Estimates, from a fitted model

ML-estimated high-frequency dielectric constant:
NbCo₄As₁₂ 24.0
Ba3MgTa2S9 6.9
Ge₀.₉₂P₀.₀₈ 16.8
Fe₀.₈₉Cu₀.₁₁Cr₂S₄ 11.9
Ge₂Sb₂SO₄ 6.1
Si₀.₀₉₇Ge₀.₈₇₃Se₂ 6.4
In₂Te₃O₉ 4.25
PdOS 8.5